Bi2Cu(SO3)4(10-1) [P21/c]; ML-DFT (r2SCAN); ionization potential: 6.7 eV
Ac3Cu5Bi2O15 [Cm], (010) surface; ML-r2SCAN+U; ionization potential: 5.3 eV